# Neural-network predictions for possibly hypothetical materials (not simulated directly)

1. orthorhombic ZnSiAs₂ (zinc silicon arsenide) (Pca2₁, no. 29): ML-HSE predicted energy gap 1.80 eV
2. monoclinic N₂O₉Te₂ (C2/c, no. 15): ML-evGW0 predicted energy gap 5.50 eV